Surrogate-model predictions

formula; system; method; energy released by the reaction Lu_Al(0) + P_Al(-2) → Lu_Al–P_Al(-2) [eV]
θ-Al2O3; P at an Al site beside a Lu_Al substitution; estimated HSE06; 0.72